Machine-learning estimates, not calculations

We ran ML-estimated r2SCAN+rVV10 on Fm-3m ThO2(110) on P-3m1 La2O2Se(01-11) and found that its W_sep is 0.86 J/m².
When R-3m CuGaO2(01-12) on Fm-3m AgBr(111) is calculated with ML-estimated r2SCAN+rVV10, the W_sep is 0.53 J/m².
When Fm-3m Mg2Sn(111) on P63/mmc Al5C3N(0001) is calculated with ML-estimated r2SCAN+rVV10, the W_sep is 0.64 J/m².
When P63/mmc PdTe(0001) on R-3m NaN3(01-12) is calculated with ML-estimated r2SCAN+rVV10 (remark: this method failed a lab check: work of separation), the W_sep is 0.46 J/m².
When monoclinic Nb₂Se (100) grown on hexagonal Hf (10-11) is calculated with ML-estimated r2SCAN+rVV10, the W_sep is 2.92 J/m².
When orthorhombic Fe₃Al₂Si₄ (001) grown on hexagonal MoS₂ (0001) is calculated with ML-estimated r2SCAN+rVV10 (remark: this method failed a lab check: work of separation), the W_sep is 1.15 J/m².
We ran ML-estimated r2SCAN+rVV10 on P42/mnm IrO2(110) on P4/mmm MnPt(001) and found that its W_sep is 3.84 J/m².
We ran ML-estimated r2SCAN+rVV10 on R-3m AgScO2(01-12) on F-43m YPtSb(110) and found that its W_sep is 1.69 J/m².
We ran ML-estimated r2SCAN+rVV10 on tetragonal MoO₂ (101) grown on orthorhombic Ta₃S₂ (010) and found that its W_sep is 0.71 J/m².
We ran ML-estimated r2SCAN+rVV10 on Pm-3n W(110) on C2/m TaAs2(20-1) and found that its W_sep is 3.6 J/m².
We ran ML-estimated r2SCAN+rVV10 on cubic ZrC (100) grown on hexagonal Nb₃S₄ (11-20) and found that its W_sep is 1.4 J/m².
When cubic Mo (110) grown on monoclinic YTaO₄ (001) is calculated with ML-estimated r2SCAN+rVV10 (remark: this method failed a lab check: work of separation), the W_sep is 1.83 J/m².